Machine-learning estimates, not calculations

We ran ML-estimated r2SCAN+rVV10 on the ScPt3 (110)/Cu (111) interface and found that its ideal work of separation (W_sep) is 3.71 J m-2.
When the Mo3Si (110)/ZnSnP2 (110) interface is calculated with ML-estimated r2SCAN+rVV10 (remark: this method failed a lab check: work of separation), the ideal work of separation (W_sep) is 3.13 J m-2.
When P63cm YInO3(10-10) on Fm-3m PbSe(100) is calculated with ML-estimated r2SCAN+rVV10, the ideal work of separation (W_sep) is 1.26 J m-2.
When the NiGe (101)/AlAs (111)A interface is calculated with ML-estimated r2SCAN+rVV10 (remark: this method failed a lab check: work of separation), the ideal work of separation (W_sep) is 1.6 J m-2.
When P4/mmm PdHg(111) on P213 CoSi(100) is calculated with ML-estimated r2SCAN+rVV10, the ideal work of separation (W_sep) is 3.06 J m-2.
When Pmmn RuB2(001) on Pmn21 Te2SO7(110) is calculated with ML-estimated r2SCAN+rVV10 (remark: this method failed a lab check: work of separation), the ideal work of separation (W_sep) is 1.56 J m-2.
When I4/mmm MoSi2(001) on C2/m Sr2Ru3O10(100) is calculated with ML-estimated r2SCAN+rVV10, the ideal work of separation (W_sep) is 2.56 J m-2.
We ran ML-estimated r2SCAN+rVV10 on Pmmn Cu3Al(001) on Fm-3m ScSb(100) and found that its ideal work of separation (W_sep) is 1.76 J m-2.